To the reader: each result here is what a machine-learned model estimates the named functional would give, not a calculation or measurement. Some random noise has been added.

Within the ML-predicted HSE06 approximation, the binding energy (positive if they attract) (between neutral defects) for a niobium–hydrogen defect pair (Nb$_\text{Si}$–H$_\text{Si}$) in zinc-blende Si$_{0.5}$Ge$_{0.5}$ (F-43m, compositionally ordered alloy) takes the value 2.33 eV.
This section concerns a substitutional magnesium impurity next to a substitutional rhenium impurity (Mg_Si–Re_Si) in Si, whose binding energy (positive if they attract) (between neutral defects) in ML-predicted HSE06 is 1.10 eV.
Estimated pair binding energy (energy released on pairing) for neutral defects for Ga on Ge's site next to interstitial O in zinc-blende SiGe (F-43m, an ordered alloy) (ML-predicted HSE06): 0.6 eV.
Note on Zn on Ge's site next to interstitial Co in diamond-cubic Ge (Fd-3m): pairing energy (neutral pair from neutral constituents, > 0 is attractive) with ML-predicted HSE06 is about 1.2 eV.
This section concerns a defect pair of an O interstitial defect and Sc incorporated on the Ge sublattice in zinc-blende SiGe (F4̄3m, ordered alloy), whose binding energy (positive if they attract) (between neutral defects) in ML-predicted HSE06 is about 1.9 eV.
